AgCl (100)/RuAs₂ (010) heterostructure by ML-r2SCAN+rVV10 with HSE06 band edges => valence offset (film less substrate) -0.63 eV
Y₂ZnS₄ (Pnma), Al-for-Zn substitution (AlZn) by ML-HSE06 (remark: further charges may be stable) => transition level above valence band (+1/0) 3.30 eV
Mg (0001) deposited on cubic CdSe (110), lattice match 2 by ML-r2SCAN+rVV10 with HSE06 band edges (remark: this method failed a lab check) => electron barrier -0.27 eV
amorphous Te31Se69 by an ML model of a learned potential => density 4.75 g/cm³
1L-Sb₂Te₃ in contact with CoSi₂ (111) by ML-r2SCAN+rVV10 => unrelaxed work of separation 0.66 J/m²
HfSiO₄ (101)/Ca₃PN (110) heterostructure by ML-r2SCAN+rVV10 with HSE06 band edges => valence offset (film less substrate) -4.31 eV
NiAuO2 (R-3m) by ML-r2SCAN => estimated band gap 0.00 eV
Y₅Mo₂O₁₂ (C2), migration of the Y interstitial, ion charge: 3, path: the easiest by ML-r2SCAN+U on a learned potential's paths => migration barrier 2.22 eV